Compound & Theory & Remark & Schottky barrier height for electrons [eV] \\
\hline
PdSe$_2$ monolayer/Pd (100) & ML-r2SCAN+rVV10 with HSE06 band edges & this method failed a lab check & 0.98 \\